Estimates, from a fitted model

For each compound: ML-estimated E_g [eV]; ML-estimated highest optical phonon frequency [THz]
Li$_8$SiSb$_4$ 0.99 13.3
CuCCl$_{0.03}$S$_{0.97}$NI$_{0.04}$ (R3m) 3.86 64.1
Nb4Cu2O11 1.90 26.5
Fe$_{0.98}$Pr$_{0.02}$BiSe$_3$O$_9$ 2.50 25.9
KInSi$_2$O$_6$ 5.25 31.8
Zn5NiO6 3.50 17.6
BaAl$_3$AgS$_6$ 3.47 15.8
CsPbBr$_{0.62}$Cl$_{2.38}$ 2.83 4.66
Ag2ZnZr0.68Ge0.32S4 2.18 12.1
NaScS$_2$O$_6$ 5.65 33.1
Cu$_{2.6}$Au$_{0.4}$NO$_{0.396}$ 1.31 20.8
Y$_2$Mo$_4$S$_{15}$ 1.66 15.5
InLa3CuS7 2.35 11.8
TlSbPbS$_{1.9}$Te$_{1.1}$ (Pmn2$_1$) 0.76 7.54
In$_{0.52}$Ga$_{0.48}$P 1.91 10.9
MoSO 1.76 19.7
RbSiAsS$_5$ 2.63 16.9
Cu3Sb0.5Sn0.5S4 0.92 10.9
Sr0.06Sb2Pb0.94O6 3.62 20.4
CsTlI3 2.14 3.45
Sr$_4$Sb$_2$O 1.34 8.71
BaBi$_4$Se$_7$ 0.50 5.11
Sb1.99Fe0.01Se3 (Pnma) 1.11 6.44
CoCsS$_2$ 1.22 13.4
Ba(YS2)2 2.95 9.79
Na$_2$SrSnO$_4$ 3.97 17.2
Cs$_2$MgBr$_4$ 6.05 7.43
LiFeSe$_2$ 0.64 9.91
Sn$_{0.47}$Ge$_{0.53}$Se 0.95 6.50
Rb$_2$Ge$_2$Se$_5$ 2.11 9.39
Dy$_{0.95}$Ho$_{0.05}$V$_2$BiO$_8$ (I4$_1$/amd) 2.70 27.1
K$_2$Tb$_4$PtC$_4$O$_{10}$ 3.36 45.9